Surrogate-model predictions

Calculations on a Se_O substitution paired with a Ni interstitial in monoclinic ZrO2 [P21/c] with ML-HSE06 yield a binding energy (positive if they attract) (Se_O(0) + Ni_i(-2) → Se_O–Ni_i(-2)) of 0.68 eV.

With estimated HSE06, we obtain for Fe on Al's site next to P on O's site in α-Al2O3 a binding energy, neutral complex from neutral partners of 1.24 eV.

With ML-HSE06, we obtain for substitutional S on the O sublattice next to a W_Ga substitution in β-Ga2O3 a pair binding energy at total charge +3 of -0.11 eV.

Calculations on the Zn_B-Mn_i complex in BN [F-43m] with estimated HSE06 yield a neutral complex dissociation energy of 4.73 eV.

With estimated HSE06, we obtain for I at a Te site beside a Hf_Cd substitution in zinc-blende CdTe an association energy for Hf_Cd(0) + I_Te(+1) → Hf_Cd–I_Te(+1) of 0.34 eV.

With ML-estimated HSE06, we obtain for F occupying one As site and N substituting for As on neighbouring sites in CuAu-I ordered InGaAs2 [P-4m2] (an ordered alloy) a binding energy at E_F = the valence band's top of 0.27 eV.

Calculations on a Ga atom occupying a Mo site next to a S vacancy in bulk 2H-MoS2 with ML-estimated HSE06 yield a charge-conserving binding energy for Ga_Mo(-2) + v_S(-1) → Ga_Mo–v_S(-3) of 0.25 eV.

Calculations on In at a Ga site paired with Y in place of one Ga atom in wurtzite GaN with ML-estimated HSE06 yield an association energy for In_Ga(0) + Y_Ga(0) → In_Ga–Y_Ga(0) of -0.05 eV.

With surrogate HSE06, we obtain for a nearest-neighbor pair of a H_i interstitial and a Ba atom occupying an Al site in wurtzite AlN [P63mc] a pair binding energy for a Fermi level at mid-gap of 1.85 eV.

Calculations on Mo substituting for La next to the Ca-on-La substitution in rhombohedral perovskite LaAlO3 with surrogate HSE06 yield a fixed-charge binding energy (q = -3) of -0.2 eV.

Calculations on a nearest-neighbor pair of a B atom occupying a Zn site and substitutional Ag on the Zn sublattice in zinc-blende ZnSe with ML-HSE06 yield an energy lowering upon pairing, Ag_Zn(-1) + B_Zn(+1) → Ag_Zn–B_Zn(0) of 0.6 eV.

With surrogate HSE06, we obtain for an extra, interstitial copper atom paired with an extra, interstitial lithium atom in baddeleyite-type HfO2 a complex binding energy for total charge +2 of 0.01 eV.

Calculations on interstitial Co paired with Pt occupying one Si site at nearest-neighbour distance in diamond cubic Si [Fd-3m] with ML-HSE06 yield a binding energy when E_F lies at mid-gap of 0.72 eV.

With ML-estimated HSE06, we obtain for the nearest-neighbour pair of an extra Co atom between lattice sites and an extra Ni atom between lattice sites in diamond-cubic Ge [Fd-3m] a complex binding energy for total charge +1 of 0.11 eV.

With ML-HSE06, we obtain for C on O's site next to interstitial Be in hexagonal La2O3 a binding energy (positive if they attract) (between neutral defects) of 3.14 eV.

With ML-predicted HSE06, we obtain for Sb at a site normally held by Ti next to Ca substituting for Ti in rutile TiO2 [P42/mnm] a pair binding energy (Ca_Ti(-2) + Sb_Ti(+1) → Ca_Ti–Sb_Ti(-1)) of 0.1 eV.

Calculations on the Mn_i-Ni_i pair in cubic diamond (C) with estimated HSE06 yield a binding energy associated with Mn_i(+1) + Ni_i(+1) → Mn_i–Ni_i(+2) of 0.7 eV.

With surrogate HSE06, we obtain for the H_i-Li_i complex in 3C-SiC a neutral complex dissociation energy of 1.95 eV.

With ML-predicted HSE06, we obtain for Ge on O's site next to interstitial Li in rutile GeO2 a binding energy when E_F lies at mid-gap of 0.02 eV.

Calculations on the 1NN complex of a single Be atom replacing Zn with one Sn atom in place of a host Zn atom in wurtzite ZnO with estimated HSE06 yield a binding energy (positive if they attract) (between neutral defects) of 0.2 eV.

With surrogate HSE06, we obtain for P substituting for As with the Cu interstitial as its nearest neighbour in cubic BAs an energy gain upon P_As(0) + Cu_i(+1) → P_As–Cu_i(+1) of 0.16 eV.

Calculations on the C_S substitutional defect next to the Y-on-Zn substitution in zinc-blende ZnS with estimated HSE06 yield a pair binding energy for a Fermi level at the valence band's top of -0.2 eV.

With ML-estimated HSE06, we obtain for the N-on-O substitution immediately neighbouring an extra Na atom between lattice sites in HfZrO4 [Pc] (an ordered alloy) a pair binding energy for a Fermi level at the host's own trapped hole's level of -0.6 eV.

With ML-predicted HSE06, we obtain for Fe on Y's site next to interstitial Fe in bixbyite Y2O3 a complex binding energy, Fe_Y(-1) + Fe_i(0) → Fe_Y–Fe_i(-1) of 0.77 eV.